Al(111) on C(001) (diamond structure) / ML-r²SCAN+rVV10 with HSE06 band edges / n-SBH 4.37 eV
rhombohedral CsSc2NbO6 (R-3), neutral O vacancy, O-rich growth conditions / ML-hybrid DFT (HSE06) / E_form 6.26 eV
rhombohedral Ca2MgZnAs2Se (R3m) / ML-DFT (r2SCAN) / direction-averaged phonon thermal conductivity of the isotopically pure crystal at room temperature from the Boltzmann transport equation with r2SCAN 3.9 W m-1 K-1
LaTc2 (P63/mmc) / ML-DFT (PBEsol) / predicted band-gap energy 0.00 eV
trigonal Ra2ZnF6 (P-3m1), (0001) surface / ML-DFT (r2SCAN) / VBM depth below vacuum 6.75 eV
Ta2H3 (R-3c), (11-23) surface / ML-DFT (r2SCAN) / WF 4.28 eV
hexagonal Sr5Pt3 (P63/mcm) / ML-DFT (r2SCAN) / predicted band-gap energy 0.00 eV
rhombohedral HgIn(10-14)/rhombohedral Sb2TeSe2(0001) Schottky contact / ML-r²SCAN+rVV10 with HSE06 band edges (remark: this method failed a lab check) / n-SBH -0.33 eV
triclinic C19H12F5NO2S (P-1) / ML-r²SCAN+rVV10 / ΔHf -0.31 eV atom⁻¹
ZrAg contact on ZnO(0001) / ML-r²SCAN with HSE06 band edges (remark: this method failed a lab check) / n-SBH -0.58 eV
amorphous Si27.5La7.8O60.8N3.9 / ML-r²SCAN+rVV10 (remark: a learned potential made the glass) / ΔE_form -3.02 eV atom⁻¹
amorphous As57Se27Si16 / ML-r²SCAN+D3 (remark: a learned potential made the glass) / predicted bandgap without tail states 1.57 eV
tetragonal HfBe8Sn7As16 (I-4) / ML-DFT (r2SCAN) / ε∞ 11.3
monoclinic Lu2Ti4O11 (C2/c) / ML-DFT (r2SCAN) / static εr 29.1
Sc3CoC4 contact on diamond(110) / ML-r²SCAN with HSE06 band edges (remark: this method failed a lab check) / n-SBH 4.32 eV
W (Pm-3n), dilute Si solute / ML-DFT (r2SCAN) / enthalpy of dissolution of the solute from its elemental form 0.19 eV
monoclinic MoTe2(001) on a tetragonal PrOI(001) substrate, lattice match 2 / ML-r²SCAN+rVV10 (remark: this method failed a lab check) / W_sep 0.22 J/m2
orthorhombic Hf3F4Ge4 (Immm) / ML-DFT (r2SCAN) / plasma energy 3.83 eV
Sc(0001) on NbB(111) (CrB type) / ML-r²SCAN+rVV10 (remark: this method failed a lab check) / W_sep 3.86 J/m2
amorphous Fe56P17B16Ni11 / ML-DFT (r2SCAN) (remark: a learned potential made the glass) / ΔE_form -0.11 eV atom⁻¹
amorphous Fe55Ta21P16Sc8 / ML-DFT (r2SCAN) (remark: a learned potential made the glass) / gravimetric density 9.24 g/cm3
amorphous Si0.54Y0.46O0.92N0.57 / an ML model of a learned potential / specific mass 4.04 g/cm3
monoclinic Ca2Sn7P6O25 (C2/c) / ML-DFT (r2SCAN) / mh* 3.8 m0
Al0.4375Ga0.5625As/Si0.625Ge0.375 on GaSb(110) / ML-HSE06 with spin–orbit coupling (remark: this method failed a lab check) / valence band offset ΔEv (positive if lower in Si0.625Ge0.375) -0.35 eV
hexagonal Mn2BBi (P-6m2) / ML-r²SCAN, quasi-harmonic to first order / αV/3 at room temperature (r2SCAN) 17.4 ppm/°C
cubic BaLaPd4 (F-43m) / ML-DFT (PBEsol) / intrinsic resistivity at 300 K 33.2 μΩ cm
monolayer α-In2Se3 (tetrahedral In down)/Os(0001) / ML-r²SCAN+rVV10 / Wad (unrelaxed) 2.60 J/m2
trigonal Au4CdGa2Sn3 (P3m1), (0001) surface / ML-RPBE / ΔE_H (RPBE) 0.35 eV
rhombohedral ErAgO2 (R-3m), (0001) surface, from the bulk band edges / ML-DFT (r2SCAN) (remark: 4f levels left out) / VBM depth below vacuum 4.03 eV
Sr2GdNb12In5O36 (P21/c) / ML-DFT (r2SCAN) / bulk modulus B0 81 GPa
monoclinic FeBiAs2PdSe (P21/m) / ML-DFT (PBEsol) / G 39.4 GPa
Ta(110) on ZnO(11−20) (wurtzite structure) / ML-r²SCAN+rVV10 with HSE06 band edges / n-SBH -0.26 eV